Machine-learning estimates, not calculations

| crystal | method | remark | work of separation [J/m2] |
|---|---|---|---|
| tetragonal Mo$_2$N(001) covered by cubic YSe(100) | ML-predicted r²SCAN+rVV10 | - | 1.92 |
| tetragonal Hf$_5$Te$_4$(110) covered by cubic FeRh(100) | ML-predicted r²SCAN+rVV10 | - | 2.07 |
| cubic VIr$_3$(110) covered by hexagonal TaB$_2$(0001) | ML-predicted r²SCAN+rVV10 | - | 6.49 |
| trigonal PtSe$_2$(0001) covered by cubic VN(100) | ML-predicted r²SCAN+rVV10 | - | 0.66 |
| cubic LaMg$_2$(111) covered by monoclinic MoTe$_2$(001) | ML-predicted r²SCAN+rVV10 | - | 1.47 |
| P-3m1 Sc2C(0001) on Fm-3m Rb2O(111) | ML-predicted r²SCAN+rVV10 | this method failed a lab check: work of separation | 0.5 |
| orthorhombic YCrO$_3$(100) covered by cubic CuCl(110) | ML-predicted r²SCAN+rVV10 | - | 1.13 |
| tetragonal CuAlS$_2$(101) covered by cubic Li(110) | ML-predicted r²SCAN+rVV10 | this method failed a lab check: work of separation | 1.44 |
| Fm-3m NdSb(100) on I4/mcm Cr5B3(112) | ML-predicted r²SCAN+rVV10 | - | 2.57 |
| cubic ScAuSn(110) covered by cubic YPt$_2$(110) | ML-predicted r²SCAN+rVV10 | this method failed a lab check: work of separation | 2.47 |
| Fm-3m LiI(100) on I-42d AgGaS2(101) | ML-predicted r²SCAN+rVV10 | - | 0.34 |
| TiB(101)–Sr(001) interface | ML-predicted r²SCAN+rVV10 | this method has passed no lab check, and failed one on pairs that react | 1.87 |
| orthorhombic Cr$_3$C$_2$(001) covered by orthorhombic TiSi(001) | ML-predicted r²SCAN+rVV10 | - | 3.92 |
| rhombohedral Ba$_3$V$_2$O$_8$(0001) covered by cubic MgRh$_2$O$_4$(111) | ML-predicted r²SCAN+rVV10 | - | 2 |
| anatase-type TiO$_2$(101)–Pb(111) interface | ML-predicted r²SCAN+rVV10 | this method failed a lab check: a work of adhesion's change between two substrates | 0.43 |
| Ta-terminated ε-TaN-type TaN(0001)–Co(0001) interface | ML-predicted r²SCAN+rVV10 | this method has passed no lab check, and failed one on pairs that react | 5.69 |
| P-43m Cu3NbSe4(110) on Ibam SiS2(010) | ML-predicted r²SCAN+rVV10 | - | 0.38 |
| P212121 KAs(001) on Pn-3m SiC2N4(100) | ML-predicted r²SCAN+rVV10 | - | 0.98 |
| Im-3m Fe(100) on P4132 Nb3Al2C(100) | ML-predicted r²SCAN+rVV10 | - | 3.72 |
| cubic VN(100) covered by cubic FeCo(110) | ML-predicted r²SCAN+rVV10 | - | 3.12 |
| trigonal SrSb$_2$O$_6$(10-11) covered by hexagonal V$_2$AlC(0001) | ML-predicted r²SCAN+rVV10 | this method failed a lab check: work of separation | 3.39 |
| orthorhombic YScO$_3$(110) covered by hexagonal Ru(0001) | ML-predicted r²SCAN+rVV10 | this method failed a lab check: work of separation | 1.54 |
| orthorhombic NbB(010) covered by tetragonal TiAl$_3$(112) | ML-predicted r²SCAN+rVV10 | - | 3.96 |
| monoclinic TiS$_3$(001) covered by tetragonal Sr$_4$P$_2$O(001) | ML-predicted r²SCAN+rVV10 | - | 0.68 |